Estimated by a model fitted to DFT

With ML-HSE06, we obtain for Fe on Hf's site next to a vacancy of Hf in monoclinic HfO2 a binding energy of the pair in charge state -6 of -1.44 eV.
Calculations on an extra, interstitial Na atom beside an As_C substitution in 4H-SiC with estimated HSE06 (remark: shallow levels aren't counted) yield a thermodynamic +2/0 level above the valence band of 2.97 eV.